Surrogate-model predictions for real and hypothetical materials (not first-principles results).

According to ML-HSE06 + SOC, the ZnxMg1−xS (x = 0.1875)/GaAs1−xPx (x = 0.375) heterojunction grown on In0.25Al0.75Sb(001) has an estimated energy gap of GaAs0.625P0.375 of 0.26 eV.

According to ML-r2SCAN shifted to the HSE06 gap, ZnSnTe4Au6O24 (P321) has a photovoltaic efficiency limit of a 0.5 μm film from direct optical transitions of 5 %.

According to ML-DFT-r2SCAN, Fe2O3(SeO4) (P1) has a gap to the next-higher conduction band in the same spin channel of 0.1 eV.

According to ML-DFT-r2SCAN, Ru2Fe2Ba8O13 (C2/m) has a TMF of 678 K.

According to ML-DFT-r2SCAN, Pt4Ge (R-3m) has a calculated density of 18 g/cm^3.

At the ML-r2SCAN+U level, barium nickel tetrafluoride (I41/amd) shows a maximum spin moment within an atomic sphere of 1.7 μ_B.

At the ML-DFT-r2SCAN level, CuPdRhSc (R3m) shows a reflectance at a wavelength of 550 nm of 55 %.

At the ML-DFT-HSE06 level, TiTeF8 (P21/c) shows an estimated direct band gap of 5.6 eV.